Surrogate-model predictions

Within surrogate DFT (r2SCAN), F hopping between interstitial positions in bcc Nb is found to have a migration barrier of 0.74 eV. Within ML-predicted hybrid DFT (HSE06), the (Te<sub>Sb</sub> + F<sub>Sb</sub>) complex in cubic GaSb is found to have an E<sub>bind</sub> (Fermi energy at the conduction band edge, positive if bound) of 0.82 eV. Li on Y's site next to N on O's site in cubic Y2O3 (Ia-3) was studied in ML-predicted hybrid DFT (HSE06), where its E<sub>bind</sub> (Li<sub>Y</sub> (q = -2) + N<sub>O</sub> (q = +4) ⇌ (Li<sub>Y</sub>-N<sub>O</sub>) (q = +2), positive if bound) equals 4.03 eV. Within ML-predicted hybrid DFT (HSE06), the (H<sub>i</sub> + Ti<sub>Ga</sub>) complex in wurtzite GaN (P6<sub>3</sub>mc, hexagonal) is found to have an E<sub>bind</sub> (Ti<sub>Ga</sub> (q = +1) + H<sub>i</sub> (q = -1) ⇌ (Ti<sub>Ga</sub>-H<sub>i</sub>) (q = 0), positive if bound) of 1.3 eV. Within ML-estimated hybrid DFT (HSE06), the (Cu<sub>i</sub> + W<sub>Hf</sub>) complex in m-HfO<sub>2</sub> is found to have an E<sub>bind</sub> (W<sub>Hf</sub> (q = +2) + Cu<sub>i</sub> (q = +1) ⇌ (W<sub>Hf</sub>-Cu<sub>i</sub>) (q = +3), positive if bound) of -0.03 eV. The (Y<sub>Al</sub> + Sc<sub>Al</sub>) complex in θ-Al<sub>2</sub>O<sub>3</sub> (C2/m, monoclinic) was studied in ML-estimated hybrid DFT (HSE06), where its E<sub>bind</sub> (neutral defects, positive if bound) equals 0.04 eV. The (Fe<sub>i</sub> + Bi<sub>Si</sub>) complex in diamond cubic Si (Fd-3m, cubic) was studied in ML-predicted hybrid DFT (HSE06), where its E<sub>bind</sub> (Bi<sub>Si</sub> (q = +1) + Fe<sub>i</sub> (q = 0) ⇌ (Bi<sub>Si</sub>-Fe<sub>i</sub>) (q = +1), positive if bound) equals 0.03 eV. Mn hopping between interstitial positions in tetragonal ZrO<sub>2</sub> (q = 0) was studied in ML-predicted DFT (r2SCAN), where its migration barrier equals 1.38 eV.